Properties predicted by machine learning for known or invented materials.

When a hexagonal Si3N4 (11-20)/SiC2N4 (111) stack is calculated with ML-r2SCAN+rVV10 (remark: this method failed a lab check), the ideal work of separation (W_sep) is 1.88 J/m^2.

When a nitrogen-for-oxygen substitution (N_O) in BaAl2O4 in No. 156 is calculated with ML-r2SCAN with HSE06 band edges (remark: further charges may be stable), the (1+/0) thermodynamic transition level above the valence band edge is 1.26 eV.

We ran an ML model of the study of adsorption in HSE06+D4 (starting from r2SCAN's structures) on YNbC2 (10-14) in No. 166 and found that its E_ads(H) from HSE06+D4 is -1.07 eV.

When a nitrogen-for-oxygen substitution (N_O) in ZrO2 in No. 61 is calculated with ML-r2SCAN with HSE06 band edges (remark: further charges may be stable), the (1+/0) thermodynamic transition level above the valence band edge is 1.92 eV.

When the (100) surface of BaSrTa2O7 in Immm (from the bulk band edges) is calculated with ML-DFT-r2SCAN, the ionization potential is 5.33 eV.

When the (301) surface of CsAg2P4 in I4/mmm is calculated with ML-DFT-r2SCAN, the work function φ is 3.88 eV.

When a LaOCl (001)/TlBr (110) heterostructure is calculated with ML-r2SCAN+rVV10 with HSE06 band edges, the valence band lineup (LaOCl measured from TlBr) is -1.84 eV.

When a beryllium antisite on the sulfur site (Be_S) in MgBeS2 in No. 115 is calculated with ML-DFT-HSE06 (remark: further charges may be stable), the (0/1−) thermodynamic transition level above the valence band edge is 3.61 eV.

We ran ML-DFT-r2SCAN on Ga at infinite dilution in Ta in No. 229 and found that its solution energy relative to the elemental solute is -0.40 eV.

We ran ML-DD-RSH-CAM on a silicon-for-nitrogen substitution (Si_N) in CaCN2 in No. 166 (remark: further charges may be stable) and found that its (1+/0) thermodynamic transition level above the valence band edge is 2.90 eV.

We ran ML-r2SCAN+rVV10 on NbSe3I (010) in No. 15 and found that its ionization potential is 5.22 eV.

When Rh3Si4 (102) in No. 10 is calculated with ML-DFT-r2SCAN, the work function φ is 4.73 eV.